Compound, Symmetry, Case, Functional, Remark, Result
KNb2PS10, Pca21, -, ML-r2SCAN+rVV10, -, electron band mass 5.0 m₀
monolayer GeSe on Ni(111), -, -, ML-r2SCAN+rVV10 with HSE06 band edges, this method failed a lab check, E_c − E_F at the interface 0.88 eV
Ba2Ir3O10, C2/m, (001) surface, ML-DFT-r2SCAN, -, γ_surf 0.75 J/m²
N2TaZr4, Cmcm, -, ML-DFT-r2SCAN, -, free-carrier plasma frequency 3.19 eV
Ge2Ir2TaV, Pm, -, ML-DFT-r2SCAN, -, "average lattice thermal conductivity κ_L at 300 K without isotope scattering (Boltzmann transport equation, r2SCAN) 21.1 W/m-K"
Mg5Ir3O12, P-62m, -, ML-DFT-r2SCAN, -, ΔE_f -1.85 eV atom⁻¹
V3CrAg4O16, P-1, (010) surface, ML-r2SCAN+U, -, ionization potential (IP) 7.46 eV
I4/mcm Ta5Ge3(110)/R-3m SrNiF6(11-20) interface, -, -, ML-r2SCAN+rVV10, this method failed a lab check, ideal work of separation 4.70 J/m²